# Predictions of a model fitted to DFT for possibly hypothetical materials (not first-principles results)

ML-DD-r2SCANH with spin-orbit coupling gives BiBaKSO₆ in R3, rhombohedral an estimated band gap E_g of 4.05 eV.
ML-HSE06 gives In₃Se₄I in C2, monoclinic an estimated band gap E_g of 1.82 eV.
ML-HSE06 gives Al₂Sc₄O₉ in P2₁/c, monoclinic an estimated band gap E_g of 6.14 eV.
ML-HSE06 predicts that Cr₆Zr₉LiN₁₃ in R-3m, rhombohedral has an estimated band gap E_g of 0.00 eV.
ML-G0W0 with spin-orbit coupling gives 2H-silver aluminate an estimated band gap E_g of 3.03 eV.
ML-HSE06 predicts that EuLi₄Ge₂Te₆ in C2, monoclinic has an estimated band gap E_g of 1.49 eV.
ML-HSE06 gives Cu₂CaLi₄Ba₂O₁₂ in Cm, monoclinic an estimated band gap E_g of 1.86 eV.
ML-HSE06+D3 predicts that CsZn2InTe4 in P3221 has an estimated band gap E_g of 1.89 eV.
ML-HSE06 gives Pd₂NiSe₄ in C2/m, monoclinic an estimated band gap E_g of 0.00 eV.
ML-HSE06 predicts that Sn₄In₂Ta₄Ca₂GeTe₁₂ in P2/m, monoclinic has an estimated band gap E_g of 0.03 eV.
ML-HSE06 gives GaCu₃Sc₄ in R-3m, rhombohedral an estimated band gap E_g of 0.00 eV.
ML-HSE06 gives Re₂ScLaGe₂ in P-3m1, trigonal an estimated band gap E_g of 0.00 eV.